{"formula": "PtTe(0001) with a BeS(110) overlayer", "xc": "ML-r²SCAN+rVV10", "remark": "this method failed a lab check", "separation work [J/m2]": 0.3}
{"formula": "SrSnO3(010) with an IrF3(10-11) overlayer", "xc": "ML-r²SCAN+rVV10", "remark": "this method failed a lab check", "separation work [J/m2]": 2.1}
{"formula": "P-3m1 CaCd2P2(0001) on Fm-3m HfO2(111)", "xc": "ML-r²SCAN+rVV10", "remark": "this method failed a lab check", "separation work [J/m2]": 0.5}
{"formula": "RbH(110) with a LuRh2(111) overlayer", "xc": "ML-r²SCAN+rVV10", "remark": "this method failed a lab check", "separation work [J/m2]": 1.5}
{"formula": "AlAsO4(0001) with a δ-NbN(100) overlayer", "xc": "ML-r²SCAN+rVV10", "remark": "this method failed a lab check", "separation work [J/m2]": 1.7}
{"formula": "KN3(112) with a CuAu3(100) overlayer", "xc": "ML-r²SCAN+rVV10", "remark": "this method failed a lab check", "separation work [J/m2]": 0.6}
{"formula": "NbO2(101) with a SiS2(010) overlayer", "xc": "ML-r²SCAN+rVV10", "remark": "this method failed a lab check", "separation work [J/m2]": 0.3}
{"formula": "hexagonal MoTe2(0001) with a Rb2Se3(110) overlayer", "xc": "ML-r²SCAN+rVV10", "remark": "this method failed a lab check", "separation work [J/m2]": 0.2}
{"formula": "Fm-3m Al(111) on Pm-3m Ca3PN(100), fit 4", "xc": "ML-r²SCAN+rVV10", "remark": "this method failed a lab check", "separation work [J/m2]": 1.4}
{"formula": "AlGaN2(100) [wurtzite (11-20)] with an Ag(111) overlayer", "xc": "ML-r²SCAN+rVV10", "remark": "this method failed a lab check", "separation work [J/m2]": 1.3}
{"formula": "Fd-3m Si(110) on P-4m2 Ga2AsP(112) [zincblende (110)], fit 4", "xc": "ML-r²SCAN+rVV10", "remark": "this method failed a lab check", "separation work [J/m2]": 2.7}
{"formula": "bcc W(100) with a Bi2Ir2O7(111) overlayer, coincidence cell 4", "xc": "ML-r²SCAN+rVV10", "remark": "this method failed a lab check", "separation work [J/m2]": 4.5}
{"formula": "ThOS(001) with a La2Si2O7(001) overlayer", "xc": "ML-r²SCAN+rVV10", "remark": "this method failed a lab check", "separation work [J/m2]": 0.8}
{"formula": "Ca2PI(0001) with a NaCl(100) overlayer", "xc": "ML-r²SCAN+rVV10", "remark": "this method failed a lab check", "separation work [J/m2]": 0.1}
{"formula": "CuAlS2(101) with a ScNiSb(110) overlayer", "xc": "ML-r²SCAN+rVV10", "remark": "this method failed a lab check", "separation work [J/m2]": 1.3}
{"formula": "Fm-3m ScSb(100) on Fm-3m PbTe(110)", "xc": "ML-r²SCAN+rVV10", "remark": "this method failed a lab check", "separation work [J/m2]": 0.6}
{"formula": "Rb2TeCl6(100) with a Ba2BiSbO6(10-14) overlayer", "xc": "ML-r²SCAN+rVV10", "remark": "this method failed a lab check", "separation work [J/m2]": 0.3}
{"formula": "Pnma NdBO3(011) on Pnma GeS(100)", "xc": "ML-r²SCAN+rVV10", "remark": "this method failed a lab check", "separation work [J/m2]": 0.5}
{"formula": "CdCN2(01-12) with a hexagonal CuI(11-20) overlayer", "xc": "ML-r²SCAN+rVV10", "remark": "this method failed a lab check", "separation work [J/m2]": 0.4}
{"formula": "Nb2O5(100) with a NdB6(111) overlayer", "xc": "ML-r²SCAN+rVV10", "remark": "this method failed a lab check", "separation work [J/m2]": 1.1}
{"formula": "P3121 IrGe4(10-10) on R-3m Sr3V2O8(01-12)", "xc": "ML-r²SCAN+rVV10", "remark": "this method failed a lab check", "separation work [J/m2]": 0.9}
{"formula": "CuInS2(101) with a WSe2(0001) overlayer", "xc": "ML-r²SCAN+rVV10", "remark": "this method failed a lab check", "separation work [J/m2]": 0.2}
{"formula": "Cmcm TaB(001) on F-43m CdTe(100)", "xc": "ML-r²SCAN+rVV10", "remark": "this method failed a lab check", "separation work [J/m2]": 1.7}
{"formula": "Pnma ZrGe(001) on F-43m GaN(110)", "xc": "ML-r²SCAN+rVV10", "remark": "this method failed a lab check", "separation work [J/m2]": 1.9}